# Machine-learning estimates for materials that may not exist (not simulated directly)

[ML-r2SCAN+rVV10] CaMgTeS in P63mc: cohesive energy = 4.08 eV/atom
[ML-r²SCAN] monoclinic Hf3Ta3Mo5 in Cm: cohesive energy = 6.60 eV/atom
[ML-r²SCAN] orthorhombic Ba2Ag8Se3S3 in Pca2_1: cohesive energy = 3.43 eV/atom
[ML-r²SCAN] Mg2V2O7 in Ima2: cohesive energy = 5.66 eV/atom
[ML-r²SCAN] hexagonal Ba2Ca4P6I3 in P-6m2: cohesive energy = 3.86 eV/atom
[ML-r²SCAN] RaAuAsH in P3m1: cohesive energy = 3.14 eV/atom
[ML-r²SCAN] orthorhombic Ti6NbMn5 in Immm: cohesive energy = 4.31 eV/atom
[ML-r2SCAN+rVV10] monoclinic Na3CrS3 in P2_1/m: cohesive energy = 3.55 eV/atom
[ML-r2SCAN+rVV10] triclinic C13H12N4S2 in P-1: cohesive energy = 4.95 eV/atom
[ML-r²SCAN] tetragonal Ga9Cu2Zn in P4/mmm: cohesive energy = 2.82 eV/atom
[ML-r²SCAN] triclinic Y2Co3Al5 in P-1: cohesive energy = 4.49 eV/atom
[ML-r2SCAN+rVV10] Cs7AgSbBr10Cl in Pc: cohesive energy = 3.03 eV/atom
[ML-r2SCAN+rVV10] Y3Mn2Sb4Te4 in Pm-3m: cohesive energy = 4.05 eV/atom
[ML-r²SCAN] hexagonal SrInGe4N7 in P6_3mc: cohesive energy = 4.44 eV/atom
[ML-r2SCAN+rVV10] ScTlSe2 in R-3m: cohesive energy = 4.45 eV/atom
[ML-r²SCAN] triclinic Cs5KMgTiO8 in P1: cohesive energy = 3.94 eV/atom
[ML-r²SCAN] MgGeN2 in Pca21: cohesive energy = 4.50 eV/atom
[ML-r²SCAN] W3Sn in Cmcm: cohesive energy = 6.56 eV/atom
[ML-r2SCAN+rVV10] monoclinic Cs2HfTe3 in C2/m: cohesive energy = 3.83 eV/atom
[ML-r²SCAN] YTi2Ag9 in R-3m: cohesive energy = 3.28 eV/atom
[ML-r²SCAN] monoclinic CoTi2P4 in C2/m: cohesive energy = 4.80 eV/atom
[ML-r²SCAN] tetragonal Ga3FeBi3Ir in P4/mmm: cohesive energy = 3.35 eV/atom
[ML-r²SCAN] monoclinic Hf17In3Au in Cc: cohesive energy = 5.77 eV/atom
[ML-r2SCAN+rVV10] monoclinic SrSi5(P2Se6)3 in Pc: cohesive energy = 3.62 eV/atom